Properties predicted by machine learning (not first-principles results):

| Compound | Space group | System | Theory | Remark | Result |
|---|---|---|---|---|---|
| Ca2Po7O16 | Fm-3m, no. 225 | - | ML-r2SCAN meta-GGA | - | total (electronic + ionic) dielectric constant 56.2 |
| Ta2NbSb3O12 | P21, no. 4 | - | ML-r2SCAN meta-GGA | - | ε_elec from r2SCAN 5.30 |
| ScNbSi | P4/nmm, no. 129 | - | ML-rev-vdW-DF2 | - | formation energy from the elements -0.66 eV per atom |
| crystalline Ag3Os on an a-ZrO2 substrate, with 2 interfacial O atoms per nm² | - | - | ML-r2SCAN meta-GGA | a learned potential made the glass; this method failed a lab check | effective work function (EWF) 4.75 eV |
| ThTl5ZnF12 | P1, no. 1 | - | ML-HSE06 hybrid DFT | - | ε∞ 3.00 |
| Rb10O3Br4 | I4/mmm | - | ML-r2SCAN+rVV10 | - | conduction-band effective mass 0.40 m₀ |
| BaSnO3/La0.5Y0.5LuO3, coherently strained to (001)-oriented Ba0.5Sr0.5ZrO3 | - | - | an ML model of a dielectric-dependent hybrid + spin-orbit coupling | this method failed a lab check | VBO (BaSnO3 − La0.5Y0.5LuO3) -0.84 eV |
| α-Ga2O3(11-20) covered by HfC | - | - | ML-r2SCAN with HSE06 band edges | this method failed a lab check | barrier height ΦBn 0.24 eV |
| ZrAu3 | Pm-3m, no. 221 | (100) face | an ML model of the study of adsorption in HSE06 (starting from r2SCAN's structures) | - | HSE06-calculated chlorine adsorption energy ΔE_Cl -1.84 eV |
| Ni2Al | C2/m, no. 12 | (11-1) face | ML-r2SCAN meta-GGA | - | E_surf 2.22 J m⁻² |
| Cs2InBi3O7 | Pm, no. 6 | (013) face | ML-r2SCAN meta-GGA | - | E_surf 0.32 J m⁻² |
| Ti2Ga4PPb2O18 | Pnnm | - | ML-r2SCAN+U and HSE06 | - | total (electronic + ionic) dielectric constant 19.3 |